1. CaZrCu in Cmcm: ML-DFT (r2SCAN) C13 33 GPa
2. ZrGa3Sn3NO11 in C2: ML-DFT (r2SCAN) C13 127 GPa
3. CrCu7GeSb2Te4 in Pccm: ML-DFT (r2SCAN) C13 52 GPa
4. SrCuScSe3 in P2_1/m: ML-DFT (r2SCAN) C13 35 GPa
5. Be6BO6N in R3m: ML-DFT (r2SCAN) C13 95 GPa
6. Ho4Pd10In21 in C2/m: ML-DFT (r2SCAN) C13 66 GPa
7. Sc8P3Te4S in R-3m: ML-DFT (r2SCAN) C13 51 GPa
8. Cd4Pt2WO12 in I4/mmm: ML-DFT (r2SCAN) C13 121 GPa